Values estimated by a neural network for possibly hypothetical materials (not simulated directly).

Compound & Symmetry & Method & ε$_2$ at 2 eV excluding the intraband (Drude) term \\
\hline
LuAlRh & Pnma & ML-r²SCAN & 17 \\
Zn$_2$MnU & P2$_1$/m & ML-r²SCAN & 24 \\
ScPt$_6$Rh & P4/mmm & ML-r²SCAN & 28 \\
GaPd$_2$Nb & P4/mmm & ML-r²SCAN & 14 \\
SnZnCu$_4$La$_2$ & P$\bar{3}$m1 & ML-r²SCAN & 14 \\
Ru$_4$HfSi$_3$ & P4/mmm & ML-r²SCAN & 15 \\
La2Mn3FeAg10Au4 & P-3m1 & ML-r²SCAN & 14 \\
Cu$_5$Al$_3$Ba$_4$ & P$\bar{6}$m2 & ML-r²SCAN & 11 \\
Au$_2$Rh$_{16}$AgHf$_3$Sr & P4/nmm & ML-r²SCAN & 23 \\
CoMnGaGe$_2$ & I$\bar{4}$m2 & ML-r²SCAN & 21 \\
ScTaMo & Cmcm & ML-r²SCAN & 22 \\
Al$_3$Cu$_2$Sr$_3$ & C2/m & ML-r²SCAN & 11 \\